1. HgTe₅SeS₃O₃ (space group P2): ML-DFT (r2SCAN) largest longitudinal piezoelectric charge coefficient 29.0 pC/N
2. Tl₆Ca₂BaO₁₂ (space group P-6): ML-DFT (r2SCAN) largest longitudinal piezoelectric charge coefficient 2.9 pC/N
3. Zn₂BiSbO₆ (space group R3): ML-DFT (r2SCAN) largest longitudinal piezoelectric charge coefficient 18.0 pC/N
4. VHf₁₁O₂₄ (space group Pmm2): ML-r²SCAN+U and HSE06 largest longitudinal piezoelectric charge coefficient 27.0 pC/N
5. SnZrNi2Bi2 (space group I-42d): ML-DFT (r2SCAN) largest longitudinal piezoelectric charge coefficient 1.0 pC/N
6. Ga5O9 (space group P1): ML-r²SCAN+U and HSE06 largest longitudinal piezoelectric charge coefficient 11.7 pC/N
7. Ca₆AsP₃ (space group R3): ML-r²SCAN+rVV10 and r²SCAN largest longitudinal piezoelectric charge coefficient 4.0 pC/N
8. InTaCo2Sb2 (space group Pmn21): ML-DFT (r2SCAN) largest longitudinal piezoelectric charge coefficient 5.0 pC/N
9. Mg₇KSb₃Se₆O₃₃ (space group R3m): ML-DFT (r2SCAN) largest longitudinal piezoelectric charge coefficient 3.1 pC/N
10. OsCaNa₂N₄ (space group I-42m): ML-DFT (r2SCAN) largest longitudinal piezoelectric charge coefficient 20.7 pC/N
11. Sr₃Ca₃As₄P₂ (space group P-62m): ML-r²SCAN+rVV10 and r²SCAN largest longitudinal piezoelectric charge coefficient 1.4 pC/N
12. Gd8Nb7VO32 (space group C2): ML-DFT (r2SCAN) largest longitudinal piezoelectric charge coefficient 8.5 pC/N